Hf6C5 (#12) by ML-r2SCAN → unscreened intraband plasma energy 3.71 eV